Pm-3m SrTl(111) on Cmc21 Bi2SiO5(100) by ML-r2SCAN+rVV10 with HSE06 band edges (remark: this method failed a lab check) -> electron Schottky barrier 0.91 eV